Calculated results with some random noise added

1. monoclinic Ga2O3, C_O-Zr_Ga pair: approximate HSE06 (remark: C_O–Zr_Ga(+4) has rearranged away from the named sites; C_O–Zr_Ga(+4) may not be converged) +4/+1 thermodynamic level (from VBM) 2.06 eV
2. Hf0.5Zr0.5O2 in hafnia's polar orthorhombic form, with Hf and Zr in alternate (001) planes, W substituting for Hf beside a Ga_Hf substitution: approximate HSE06 (remark: a level of Ga_Hf–W_Hf may be missing) -1/-2 thermodynamic level (from VBM) 5.17 eV
3. monoclinic HfO2, nearest-neighbor pair of a Sn_Hf substitution and In in place of one Hf atom: approximate HSE06 0/-1 thermodynamic level (from VBM) 0.6 eV
4. quartz (SiO2) in P3221, nearest-neighbour configuration of N on the O sublattice and a single C atom replacing O: approximate HSE06 +1/0 level, VBM-referenced 3.26 eV